Estimated by a model fitted to DFT

compound & method & remark & work of separation W_sep [J m⁻²] \\
\hline
TbMg(110) (Pm-3m)/NiSi3P4(101) (I-42m) junction & ML-estimated r²SCAN+rVV10 & this method failed a lab check: work of separation & 2.6 \\
CaAg(001) (Cmcm)/barium fluoride (111) (Fm-3m) junction & ML-estimated r²SCAN+rVV10 & this method failed a lab check: work of separation & 0.7 \\
Pnma CoB(110) on P4/nmm AgLaOS(102) & ML-estimated r²SCAN+rVV10 & this method failed a lab check: work of separation & 1.9 \\
Pm-3m Na3OCl(100) on Fm-3m LiI(100) & ML-estimated r²SCAN+rVV10 & - & 1.1 \\